SbWInO6 (Pc) was studied in ML-r2SCAN+U, where its electron effective mass m* equals 1.91 m0. MgBeTeS (R3m) was studied in ML-r2SCAN+rVV10, where its electron effective mass m* equals 0.40 m0. Within ML-r2SCAN+rVV10, Sr2MgHfSe5 (Cmc21) is found to have an electron effective mass m* of 0.52 m0. Ba4Fe2P3W4O24 (P1) was studied in ML-DFT-r2SCAN, where its electron effective mass m* equals 10.1 m0. Within ML-r2SCAN+rVV10, RbGdCdSe3 (Cmcm) is found to have an electron effective mass m* of 1.98 m0. Ge24H36N10Ni (P-1) was studied in ML-r2SCAN+rVV10, where its electron effective mass m* equals 1.80 m0. Within ML-r2SCAN+rVV10, Mg4C3Br2N6O4 (C2/c) is found to have an electron effective mass m* of 3.0 m0. Ca5V3O13 (R-3) was studied in ML-DFT-r2SCAN, where its electron effective mass m* equals 16.6 m0. YbCo(PO4)2 (C2/m) was studied in ML-r2SCAN+U, where its electron effective mass m* equals 17.8 m0. Ba3Ca2Mn5Cl20 (C2/m) was studied in ML-r2SCAN+U+rVV10, where its electron effective mass m* equals 4.5 m0. K3NpO4(OH)2·2H2O (P21/c) was studied in ML-DFT-r2SCAN, where its electron effective mass m* equals 39 m0. Within ML-DFT-r2SCAN, Ti3Sn2O10 (P-421m) is found to have an electron effective mass m* of 1.57 m0. Within ML-r2SCAN+rVV10, Ca2Dy2MgSe6 (Fmm2) is found to have an electron effective mass m* of 0.45 m0. Within ML-DFT-r2SCAN, Zn10Te2S3O5 (Pnma) is found to have an electron effective mass m* of 0.197 m0. Within ML-r2SCAN+rVV10, Er3Lu3As4Cl6 (Cmcm) is found to have an electron effective mass m* of 0.46 m0. Tl4Ca3F10 (I4/mmm) was studied in ML-DFT-r2SCAN, where its electron effective mass m* equals 0.66 m0. RaBiO2F (P21/m) was studied in ML-DFT-r2SCAN, where its electron effective mass m* equals 0.85 m0. Fr2CdBr2Cl2 (Pm) was studied in ML-r2SCAN+rVV10, where its electron effective mass m* equals 0.44 m0. ZnCoSeO6 (P4/nmm) was studied in ML-r2SCAN+U, where its electron effective mass m* equals 4.6 m0. Within ML-DFT-r2SCAN, Cs3InV2O8 (P-3m1) is found to have an electron effective mass m* of 6.2 m0. Rb2PaS3 (C2/m) was studied in ML-r2SCAN+rVV10, where its electron effective mass m* equals 8.2 m0. LaV(TeO4)2 (P-3m1) was studied in ML-r2SCAN+U, where its electron effective mass m* equals 2.8 m0. Ag3RhF6 (Fm-3m) was studied in ML-DFT-r2SCAN, where its electron effective mass m* equals 0.53 m0. Within ML-DFT-r2SCAN, KLiNb2O4 (R-3m) is found to have an electron effective mass m* of 2.09 m0. Within ML-r2SCAN+rVV10, ordered ZnTe0.5Se0.5 (R3m) is found to have an electron effective mass m* of 0.127 m0. Na3Zr4VCl24 (P-31m) was studied in ML-DFT-r2SCAN, where its electron effective mass m* equals 10.0 m0. Within ML-r2SCAN+rVV10, YPSe4 (P-1) is found to have an electron effective mass m* of 0.81 m0. C15H12Br2O3 (P-1) was studied in ML-r2SCAN+rVV10, where its electron effective mass m* equals 7.4 m0. Within ML-DFT-r2SCAN, H2U3O8(TeO3)2 (P-1) is found to have an electron effective mass m* of 34 m0. Mg7Fe2O9 (C2) was studied in ML-r2SCAN+U, where its electron effective mass m* equals 3.1 m0. KAgTeF6 (P312) was studied in ML-DFT-r2SCAN, where its electron effective mass m* equals 1.49 m0. Within ML-r2SCAN+rVV10, Cs2NaI3 (P-3m1) is found to have an electron effective mass m* of 0.35 m0.